A fitted model's guesses for materials that may not exist (not calculations):

Compound, Symmetry, System, Method, Remark, Result
Pm-3m HoRh(110) on P4/nmm BiOBr(001), -, -, ML-r2SCAN+rVV10 with HSE06 band edges, this method failed a lab check; 4f levels left out, ΦBn -0.56 eV
HfO2 with a La3Zr overlayer, -, -, ML-r2SCAN, a learned potential made the glass; this method failed a lab check, metal gate effective work function 3.30 eV
molybdenum dinitride (MoN2), P6_3/mmc, point defect S_i, ML-r2SCAN with HSE06 band edges, further charges may be stable, (+1/0) CTL above the VBM 0.64 eV
Ti35Al8Cr5In16, C2/m, -, ML-r2SCAN, -, B0 105 GPa
Hf2GeF11, Pca21, -, ML-r2SCAN, -, average electron effective mass 7.4 m_e
Cd2BiInTe5, Cmc2_1, point defect N_Te, ML-DD-RSH-CAM, further charges may be stable, acceptor ionization energy (0/-1) 0.00 eV
Cs6Ba3U6Ga2O27, P3m1, T = 300 K, ML-r2SCAN, -, κL (isotopically pure) 1.32 W/(m·K)
amorphous In71Al16Mg13 oxide, -, -, ML-r2SCAN, a learned potential made the glass, static dielectric constant 14.3
Cu3AsSe3, Pnma, (203) surface, ML-r2SCAN, -, E_vac − E_VBM 4.86 eV
Sr3Au3Zn8, C2/m, (100) surface, ML-r2SCAN, -, specific surface energy 0.80 J/m2
Li3NbTe2S2, Cmm2, -, ML-r2SCAN+rVV10, -, "average lattice thermal conductivity κL at 300 K without isotope scattering (Boltzmann transport equation, r2SCAN) 2.32 W/(m·K)"
Fd-3m YPt2(100) on P2/c InNbO4(010), -, -, ML-r2SCAN+rVV10 with HSE06 band edges, this method failed a lab check, ΦBn 1.06 eV
amorphous Nb63Al22Si11Ti4 oxide, -, -, ML-r2SCAN+rVV10, a learned potential made the glass, mass per unit volume 3.86 g/cm3
GaN (10-10)/Pt5Ga3 interface, -, -, ML-r2SCAN, -, interface energy E_int 1.10 J/m2
P4/mmm MnGa (110) on a Pmc2_1 AlGaN2 (100) [wurtzite (11-20)] substrate, -, -, ML-r2SCAN+rVV10 with HSE06 band edges, this method failed a lab check, ΦBn 1.96 eV
"P6_3/mmc Co (0001)/C2/m TaSb2 (001), lattice match 4", -, -, ML-r2SCAN+rVV10, this method failed a lab check, W_sep 3.40 J/m2
NbVAgGa5, P4/mbm, (110) surface, ML-r2SCAN, -, energy of hydrogen adsorption with the regularized-restored SCAN (r²SCAN) functional -0.44 eV
amorphous Zr83B9Au6Ba2 oxynitride with 39% N, -, -, ML-r2SCAN+rVV10, a learned potential made the glass, elastic modulus (E) 135 GPa
Mg2TiO3, P-3m1, "O migration by the vacancy mechanism, path: the easiest", ML-r2SCAN on a learned potential's paths, -, migration energy ΔEm 2.50 eV
HfFeSb, F-43m, "point defect V_Sb (q = 0), at the Sb-rich extreme", ML-r2SCAN, -, ΔEf 4.37 eV
Ir (111) on an antifluorite-structured Li2O (111) substrate, -, -, ML-r2SCAN+rVV10, this method failed a lab check, W_sep 0.75 J/m2
cadmium bromide (CdBr2), I-42d, -, ML-HSE06, -, predicted electronic band gap 3.72 eV
YHfP2, P4/nmm, -, ML-r2SCAN+rVV10, -, shear modulus μ 75 GPa
Ge (100)/Ni2In interface, -, -, ML-r2SCAN, -, interface energy E_int 0.09 J/m2